Q: What does ML-r²SCAN with HSE06 band edges give for the point defect O_{i} in CaInO(BO3) in Pnma (remark: further charges may be stable)?
A: The acceptor ionization energy (0/−1) is 2.53 eV.

Task: estimate the ML-r²SCAN with HSE06 band edges result for the point defect C_{O} in Sr3Fe3Ge2SbO14 in P321 (remark: further charges may be stable).
Answer: acceptor ionization energy (0/−1) 2.96 eV

Task: estimate the ML-DFT-HSE06 result for the point defect H_{i} in CuSCN in P6_3mc (remark: further charges may be stable).
Answer: acceptor ionization energy (0/−1) 1.06 eV

Q: What does ML-DD-RSH-CAM give for the point defect Sn_{Ba} in BaGeRuO5 in C2/c (remark: further charges may be stable)?
A: The acceptor ionization energy (0/−1) is 2.55 eV.

Q: What does ML-r²SCAN+rVV10 with HSE06 band edges give for Pd on In's site in BeIn4As4S in R3m (remark: further charges may be stable)?
A: The acceptor ionization energy (0/−1) is 0.28 eV.

Q: What does ML-DD-RSH-CAM give for the point defect Si_{As} in MgAs2 in I4_122 (remark: further charges may be stable)?
A: The acceptor ionization energy (0/−1) is 0.71 eV.

Q: What does ML-r²SCAN+rVV10 with HSE06 band edges give for the point defect O_{Mo} in Mo2SeO3 in P3m1 (remark: further charges may be stable)?
A: The acceptor ionization energy (0/−1) is 0.86 eV.

Task: estimate the ML-DD-RSH-CAM result for the point defect N_{S} in Cu2HgSiTe3S in Cm (remark: further charges may be stable).
Answer: acceptor ionization energy (0/−1) 0.06 eV

Q: What does ML-DFT-HSE06 give for S vacancy in Ga8Te3S5 in R3m (remark: further charges may be stable)?
A: The acceptor ionization energy (0/−1) is 0.98 eV.

Q: What does ML-DFT-HSE06 give for N vacancy in La2Hf3N6 in C2/m (remark: further charges may be stable)?
A: The acceptor ionization energy (0/−1) is 1.82 eV.

Q: What does ML-r²SCAN+rVV10 with HSE06 band edges give for the point defect Cr_{Mg} in BaMg2As2 in P-3m1 (remark: further charges may be stable)?
A: The acceptor ionization energy (0/−1) is 1.08 eV.

Task: estimate the ML-r²SCAN with HSE06 band edges result for the point defect C_{P} in BaP8 in P-1 (remark: further charges may be stable).
Answer: acceptor ionization energy (0/−1) 0.55 eV

Task: estimate the ML-r²SCAN+rVV10 with HSE06 band edges result for the point defect Si_{P} in Sr3P4 in Fdd2 (remark: further charges may be stable).
Answer: acceptor ionization energy (0/−1) 0.83 eV

Q: What does ML-r²SCAN with HSE06 band edges give for the point defect N_{S} in CaS in Fm-3m (remark: further charges may be stable)?
A: The acceptor ionization energy (0/−1) is 1.41 eV.

Task: estimate the ML-DFT-HSE06 result for the point defect C_{Ag} in Rb3Na2Ag3Au4S6 in C2/m (remark: further charges may be stable).
Answer: acceptor ionization energy (0/−1) 1.75 eV

Task: estimate the ML-r²SCAN+rVV10 with HSE06 band edges result for the point defect Ru_{In} in BaIn2Se4 in Fddd (remark: further charges may be stable).
Answer: acceptor ionization energy (0/−1) 2.00 eV

Task: estimate the ML-r²SCAN with HSE06 band edges result for N on S's site in CuZn2InS4 in I-42m (remark: further charges may be stable).
Answer: acceptor ionization energy (0/−1) 0.67 eV

Q: What does ML-r²SCAN with HSE06 band edges give for the point defect V_{O} in KPu(PO4)2 in C2/m (remark: further charges may be stable)?
A: The acceptor ionization energy (0/−1) is 2.69 eV.

Task: estimate the ML-DFT-HSE06 result for the point defect H_{i} in BaW2TeO9 in P2_1 (remark: further charges may be stable).
Answer: acceptor ionization energy (0/−1) 4.07 eV

Task: estimate the ML-r²SCAN with HSE06 band edges result for Zn on Ge's site in BaGe2O5 in Cmce (remark: further charges may be stable).
Answer: acceptor ionization energy (0/−1) 1.41 eV

Task: estimate the ML-r²SCAN with HSE06 band edges result for the point defect Co_{Bi} in BaBi2O6 in P-31m (remark: further charges may be stable).
Answer: acceptor ionization energy (0/−1) 2.11 eV

Q: What does ML-r²SCAN+rVV10 with HSE06 band edges give for Sb on Se's site in Li2SbSe3 in P-1 (remark: further charges may be stable)?
A: The acceptor ionization energy (0/−1) is 1.22 eV.

Task: estimate the ML-r²SCAN+rVV10 with HSE06 band edges result for the point defect N_{Sb} in Sm2Mn3Sb4S12 in P-1 (remark: further charges may be stable; 4f levels left out).
Answer: acceptor ionization energy (0/−1) 0.84 eV

Q: What does ML-r²SCAN with HSE06 band edges give for the point defect N_{O} in LiNb3O8 in Cmcm (remark: further charges may be stable)?
A: The acceptor ionization energy (0/−1) is 1.54 eV.

Q: What does ML-DFT-HSE06 give for the point defect Pm_{Y} in YScO3 in Ibca (remark: further charges may be stable; 4f levels left out)?
A: The acceptor ionization energy (0/−1) is 5.28 eV.

Task: estimate the ML-DD-RSH-CAM result for the point defect V_{P} in ordered ZnSiAs0.5P1.5 in C2 (remark: further charges may be stable).
Answer: acceptor ionization energy (0/−1) 1.07 eV

Task: estimate the ML-DFT-HSE06 result for interstitial In in Cu2In2SiS6 in Cc (remark: further charges may be stable).
Answer: acceptor ionization energy (0/−1) 1.78 eV

Q: What does ML-r²SCAN+rVV10 with HSE06 band edges give for the point defect Al_{Zr} in ZrMo2O8 in C2/m (remark: further charges may be stable)?
A: The acceptor ionization energy (0/−1) is 1.12 eV.

Task: estimate the ML-r²SCAN with HSE06 band edges result for the point defect Si_{Zr} in MgZrN2 in I4_1/amd (remark: further charges may be stable).
Answer: acceptor ionization energy (0/−1) 1.91 eV

Task: estimate the ML-r²SCAN with HSE06 band edges result for the point defect As_{S} in Sc2SeS2 in Immm (remark: further charges may be stable).
Answer: acceptor ionization energy (0/−1) 0.75 eV

Q: What does ML-DFT-HSE06 give for the point defect Si_{V} in LaVO4 in I4_1/a (remark: further charges may be stable)?
A: The acceptor ionization energy (0/−1) is 1.00 eV.

Q: What does ML-DFT-HSE06 give for the point defect Cr_{W} in ordered W0.5Mo0.5Se2 in P-6m2 (remark: further charges may be stable)?
A: The acceptor ionization energy (0/−1) is 0.67 eV.